Calculated results with some random noise added

compound  symmetry  system  theory  remark  result
beta-gallium sesquioxide  C2/m, No. 12  gallium-site iron adjacent to hydrogen in an interstitial position  approximate HSE06  -  binding energy ($\mathrm{Fe_{Ga}}^{+1}$ + $\mathrm{H_{i}}^{+1}$ → ($\mathrm{Fe_{Ga}}$-$\mathrm{H_{i}}$)$^{+2}$, > 0 is attractive) -0.2 eV
m-zirconium(IV) oxide  -  zirconium-site aluminum adjacent to zirconium-site magnesium  approximate HSE06  the host may rearrange around Al_Zr–Mg_Zr(0)  binding energy (neutral defects, > 0 is attractive) 1.5 eV
4H-SiC  P63mc  Be on Si's site next to Cl on C's site  approximate HSE06  -  binding energy (neutral defects, > 0 is attractive) 7.04 eV